Properties predicted by machine learning for materials that may not exist

[an ML model of a dielectric-dependent hybrid + SOC] PbHfO3/SrSnO3 on KNbO3(001) (remark: this method failed a lab check): conduction band lineup (SrSnO3 measured from PbHfO3) = 0.01 eV
[ML-r²SCAN] MgAgGa14 (#123): bulk elastic modulus = 60 GPa